Estimated by a model fitted to DFT

| crystal | functional | remark | work of separation [J/m²] |
|---|---|---|---|
| P63/mmc Cr2AlC(10-10) on I4/mmm VNi3(101) | surrogate r2SCAN+rVV10 | - | 3.9 |
| P4/mmm MnPd(110) on I41/amd HfSiO4(101) | surrogate r2SCAN+rVV10 | this method failed a lab check: work of separation | 1.3 |
| Pa-3 SrN2O6(111) on Fm-3m SrF2(111) | surrogate r2SCAN+rVV10 | - | 0.3 |
| SrTl(100) (Pm-3m) grown on SrPd2(110) (Fd-3m) | surrogate r2SCAN+rVV10 | - | 2.2 |